Neural-network predictions for known or invented materials (not first-principles results)

We ran ML-r²SCAN on the a-HfO2/crystalline tungsten mononitride interface, with 4.5 O/nm² at the interface (remark: a learned potential made the glass; this method failed a lab check) and found that its effective work function is 4.71 eV. We ran ML-r²SCAN on crystalline Ti3Pb on amorphous ZrO2 with 7 O/nm² between them (remark: a learned potential made the glass; this method failed a lab check) and found that its effective work function is 3.67 eV. We ran ML-r²SCAN on Ca3Pt on amorphous SiO2 (remark: a learned potential made the glass; this method failed a lab check) and found that its effective work function is 2.96 eV. We ran ML-r²SCAN on the a-ZrO2/largely disordered Zn3W interface (remark: a learned potential made the glass; this method failed a lab check) and found that its effective work function is 3.89 eV. We ran ML-r²SCAN on the a-ZrO2/Ag3Sn interface, with 7 O/nm² at the interface (remark: a learned potential made the glass; this method failed a lab check) and found that its effective work function is 5.34 eV. We ran ML-r²SCAN on the a-Al2O3/crystalline Al3Ga interface (remark: a learned potential made the glass; this method failed a lab check) and found that its effective work function is 3.67 eV. We ran ML-r²SCAN on crystalline NbW on amorphous Al2O3 with 2 O/nm² between them (remark: a learned potential made the glass; this method failed a lab check) and found that its effective work function is 4.13 eV. When the a-HfO2/Au3Zr interface is calculated with ML-r²SCAN (remark: a learned potential made the glass; this method failed a lab check), the effective work function is 3.95 eV. We ran ML-r²SCAN on crystalline Ni3Ir on amorphous HfO2 (remark: a learned potential made the glass; this method failed a lab check) and found that its effective work function is 4.76 eV. When the a-ZrO2/crystalline Ti3Ir interface is calculated with ML-r²SCAN (remark: a learned potential made the glass; this method failed a lab check), the effective work function is 3.65 eV. When BaGa on amorphous HfO2 is calculated with ML-r²SCAN (remark: a learned potential made the glass; this method failed a lab check), the effective work function is 3.26 eV. We ran ML-r²SCAN on the a-ZrO2/largely disordered LaNi interface (remark: a learned potential made the glass; this method failed a lab check) and found that its effective work function is 3.52 eV.